formula; space group; case; method; remark; result
amorphous Zr55B26Ta13W6; -; -; ML-r²SCAN; "a learned potential made the glass; the modulus is about 15% above a fully relaxed glass's"; elastic modulus (E) 115 GPa
amorphous Lu55W24Fe21 oxide; -; -; ML-r²SCAN+rVV10; a learned potential made the glass; material density 7.79 g/cc
zirconium silicate (101)–bismuth(0001) interface; -; -; ML-r²SCAN+rVV10; this method failed a lab check; work of separation 0.45 J/m²
rhombohedral F₄SU; R3m; -; ML-r²SCAN; -; high-frequency dielectric constant 3.36
monoclinic molybdenum ditelluride (001)/cubic YbIn(110) interface; -; -; ML-r²SCAN+rVV10; this method failed a lab check; work of separation 1.05 J/m²
Fe; Fm-3m; dilute Ti solute; ML-r²SCAN; -; solution energy referenced to the solute's elemental chemical potential -0.50 eV
orthorhombic Li₂S₂SeSi; Cmc2₁; Li_Si defect; ML-DD-RSH-CAM; further charges may be stable; (0/−1) charge transition level above the VBM 2.09 eV
amorphous Mo59Ti41; -; -; ML-r²SCAN; "a learned potential made the glass; the modulus is about 15% above a fully relaxed glass's"; elastic modulus (E) 120 GPa
monoclinic NiSi₆₄; C2/m; -; ML-r²SCAN; -; estimated bandgap 0.41 eV
triclinic As₂Fe₃Na₅O₁₀(101) slab; P1; from the bulk band edges; ML-r²SCAN+U; -; valence band maximum below the vacuum level 4.12 eV
trigonal Br₄Cl₂Zr₃; P3m1; -; ML-r²SCAN+rVV10; -; effective mass of a hole (m*_h) 0.67 m_0
tetragonal Ag₂Te₄TiZn; I4̄2m; -; ML-G0W0 with spin-orbit coupling; -; estimated bandgap 1.03 eV
RbHgCl3; C2/m; -; ML-r²SCAN+rVV10 and HSE06; -; static dielectric constant ε_0 9.4
zinc selenide (001) with a Ca₅Au₂ overlayer; -; -; ML-r²SCAN with HSE06 band edges; this method failed a lab check; Schottky barrier Φ_n 0.20 eV
trigonal BaGaHSn; P3m1; -; ML-HSE06; -; estimated bandgap 0.79 eV
monoclinic AgPt₂Zr₃; C2/m; -; ML-r²SCAN+rVV10; -; K_0 144 GPa